Calculated results with some random noise added

approximate HSE06 run on m-HfO2, W_Hf–S_O center (remark: S_O–W_Hf(+8) may not be converged; the host may rearrange around S_O–W_Hf(+8); the host may rearrange around S_O(+6); S_O(+6) may not be converged; a level of S_O–W_Hf may be missing) finished: binding energy E_b ((S_O-W_Hf)^{••••••••} formed from S_O^{••••••} + W_Hf^{••}, positive if bound) = -2.27 eV
approximate HSE06 run on gallium nitride GaN, F_i–Mn_Ga center (remark: Mn_Ga–F_i can rearrange into a lower defect; F_i can rearrange into a lower defect) finished: binding energy E_b ((Mn_Ga-F_i)′′ formed from Mn_Ga′ + F_i′, positive if bound) = -0.74 eV
approximate HSE06 run on 4H-CSi in P63mc, O_C–B_C center finished: binding energy E_b (neutral pair from neutral constituents, positive if bound) = 2.2 eV
approximate HSE06 run on theta-Al2O3 in C2/m, V_O–Mg_Al center finished: binding energy E_b (neutral pair from neutral constituents, positive if bound) = 3.57 eV